Estimates for ideal, clean interfaces

orthorhombic ScSi (010) on a tetragonal CoPt (100) substrate
functional: ML-r²SCAN+rVV10
work of separation: 4.31 J/m²

R-3m PtCoO2(11-20) on F-43m SiGe(110)
functional: ML-r²SCAN+rVV10
remark: this method failed a lab check: work of separation
work of separation: 2.23 J/m²

Pm-3m NiAl(110) on Fm-3m LaTe(100)
functional: ML-r²SCAN+rVV10
work of separation: 1.47 J/m²

Sr (001) on N-terminated Ti$_3$AlN (111)
functional: ML-r²SCAN+rVV10
remark: this method has passed no lab check, and failed one on pairs that react
work of separation: 1.75 J/m²